Machine-learning estimates, not calculations

Task: estimate the surrogate r2SCAN+rVV10 result for orthorhombic CsS(011) covered by hexagonal Tm(0001) (remark: this method failed a lab check: work of separation).
Answer: work of separation 1.33 J m⁻²

Task: estimate the surrogate r2SCAN+rVV10 result for trigonal Li₂ZrF₆(101̄1) covered by orthorhombic Sr₂Ge(100).
Answer: work of separation 0.43 J m⁻²

Q: What does surrogate r2SCAN+rVV10 give for rhombohedral SrCN₂(112̄0) covered by trigonal ZrS₂(0001)?
A: The work of separation is 0.41 J m⁻².

Q: What does surrogate r2SCAN+rVV10 give for Im-3m W(110) on P4/nmm ZrSiS(001)?
A: The work of separation is 2.25 J m⁻².

Task: estimate the surrogate r2SCAN+rVV10 result for rhombohedral LiPb(101̄1) covered by oP₁₀-CrB₄(101).
Answer: work of separation 1.67 J m⁻²

Q: What does surrogate r2SCAN+rVV10 give for Zr(0001) on Nb2C(01−12) (anti-CdI2 structure) (remark: this method has passed no lab check, and failed one on pairs that react)?
A: The work of separation is 3.78 J m⁻².

Q: What does surrogate r2SCAN+rVV10 give for C54 RuAl₂(101) covered by rhombohedral Y₂C(0001) (remark: this method failed a lab check: work of separation)?
A: The work of separation is 2.83 J m⁻².

Task: estimate the surrogate r2SCAN+rVV10 result for Pm-3m SrHg(100) on I-42d CdSnAs2(100) (remark: this method failed a lab check: work of separation).
Answer: work of separation 1.5 J m⁻²

Task: estimate the surrogate r2SCAN+rVV10 result for cubic RuSi(100) covered by L12 TmIn₃(100) (remark: this method failed a lab check: work of separation).
Answer: work of separation 3.07 J m⁻²

Task: estimate the surrogate r2SCAN+rVV10 result for tetragonal Sn(110) covered by orthorhombic NbB(111).
Answer: work of separation 2.4 J m⁻²

Q: What does surrogate r2SCAN+rVV10 give for tetragonal Cr₅B₃(112) covered by orthorhombic YSi(010)?
A: The work of separation is 3.1 J m⁻².

Q: What does surrogate r2SCAN+rVV10 give for rhombohedral NaNO₃(101̄1) covered by face-centered cubic Pt(111) (remark: this method failed a lab check: work of separation)?
A: The work of separation is 0.47 J m⁻².

Q: What does surrogate r2SCAN+rVV10 give for orthorhombic KO(111) covered by hexagonal MoP(0001) (remark: this method failed a lab check: work of separation)?
A: The work of separation is 0.72 J m⁻².

Task: estimate the surrogate r2SCAN+rVV10 result for Pm-3m Fe4N(110) on P31c Si3N4(10-10) (remark: this method failed a lab check: work of separation).
Answer: work of separation 3.18 J m⁻²

Task: estimate the surrogate r2SCAN+rVV10 result for TaN-terminated Ta₂N(101̄1) with an AgMg(110) overlayer (remark: this method has passed no lab check, and failed one on pairs that react).
Answer: work of separation 2.01 J m⁻²

Task: estimate the surrogate r2SCAN+rVV10 result for cubic NaBr(100) covered by tetragonal Mo₂B(211) (remark: this method failed a lab check: work of separation).
Answer: work of separation 0.67 J m⁻²